crystal  symmetry  case  theory  result
I3F8  P21/c  (11-1) surface, from the bulk band edges  ML-DFT-HSE06  ionization potential 8.08 eV
CsC₇Bi₃  Fd3̄m, cubic  -  ML-DFT-r2SCAN  shear modulus 37.2 GPa